Values estimated by a neural network for possibly hypothetical materials:

With ML-r2SCAN+rVV10, we obtain for monolayer ZrS2 on NbS2 an energy per unit area to separate the interface into unrelaxed slabs of 0.3 J/m².
Calculations on monolayer BiOCl on Fe(110) with ML-r2SCAN+rVV10 yield an energy per unit area to separate the interface into unrelaxed slabs of 0.6 J/m².
With ML-r2SCAN+rVV10, we obtain for 1L BiOBr on a NbC (100) electrode an energy per unit area to separate the interface into unrelaxed slabs of 0.5 J/m².
Calculations on 1L GeS on a Ru (0001) electrode with ML-r2SCAN+rVV10 yield an energy per unit area to separate the interface into unrelaxed slabs of 2.5 J/m².
With ML-r2SCAN+rVV10, we obtain for 1L antimonene on a Zr (0001) electrode an energy per unit area to separate the interface into unrelaxed slabs of 2.4 J/m².
With ML-r2SCAN+rVV10, we obtain for 1L SnSe on a Zn (10-10) electrode an energy per unit area to separate the interface into unrelaxed slabs of 0.6 J/m².
With ML-r2SCAN+rVV10, we obtain for 1L Sb2Te3 on a NiSi2 (110) electrode an energy per unit area to separate the interface into unrelaxed slabs of 0.6 J/m².
With ML-r2SCAN+rVV10, we obtain for 1L PtTe2 on an In (101) electrode an energy per unit area to separate the interface into unrelaxed slabs of 0.6 J/m².
With ML-r2SCAN+rVV10, we obtain for 1L ZrNCl on an In (101) electrode an energy per unit area to separate the interface into unrelaxed slabs of 0.3 J/m².
Calculations on monolayer ZrSe2 on TiSe2 with ML-r2SCAN+rVV10 yield an energy per unit area to separate the interface into unrelaxed slabs of 0.3 J/m².
With ML-r2SCAN+rVV10, we obtain for 1L ZrS3 on an Ag (100) electrode an energy per unit area to separate the interface into unrelaxed slabs of 0.8 J/m².
With ML-r2SCAN+rVV10, we obtain for 1L HfSe2 on a NiTe2 electrode an energy per unit area to separate the interface into unrelaxed slabs of 0.3 J/m².
Calculations on 1L HfSe2 on a NbN (100) electrode with ML-r2SCAN+rVV10 yield an energy per unit area to separate the interface into unrelaxed slabs of 1.3 J/m².
Calculations on 1L MoTe2 on a TiS2 electrode with ML-r2SCAN+rVV10 yield an energy per unit area to separate the interface into unrelaxed slabs of 0.3 J/m².
Calculations on 1L SnS2 on a Ti2CCl2 electrode with ML-r2SCAN+rVV10 yield an energy per unit area to separate the interface into unrelaxed slabs of 0.2 J/m².
With ML-r2SCAN+rVV10, we obtain for 1L MoSSe (Se side down) on a Ti (10-11) electrode an energy per unit area to separate the interface into unrelaxed slabs of 2.6 J/m².
With ML-r2SCAN+rVV10, we obtain for 1L MoSSe (S side down) on a TiC (100) electrode an energy per unit area to separate the interface into unrelaxed slabs of 0.5 J/m².
Calculations on monolayer α-In2Se3 (tetrahedral In down) on NiSi2(110) with ML-r2SCAN+rVV10 yield an energy per unit area to separate the interface into unrelaxed slabs of 0.3 J/m².
With ML-r2SCAN+rVV10, we obtain for monolayer TiS3 on Ru(10-10) an energy per unit area to separate the interface into unrelaxed slabs of 4.4 J/m².
Calculations on 1L WSSe (S side down) on a Sn (100) electrode with ML-r2SCAN+rVV10 yield an energy per unit area to separate the interface into unrelaxed slabs of 0.4 J/m².
With ML-r2SCAN+rVV10, we obtain for monolayer WSSe (S side down) on Cu(110) an energy per unit area to separate the interface into unrelaxed slabs of 1.0 J/m².
Calculations on monolayer TiS3 on TaSe2 with ML-r2SCAN+rVV10 yield an energy per unit area to separate the interface into unrelaxed slabs of 0.3 J/m².
Calculations on monolayer WS2 on NbS2 with ML-r2SCAN+rVV10 yield an energy per unit area to separate the interface into unrelaxed slabs of 0.3 J/m².
With ML-r2SCAN+rVV10, we obtain for 1L ZrSe2 on a VSe2 electrode an energy per unit area to separate the interface into unrelaxed slabs of 0.3 J/m².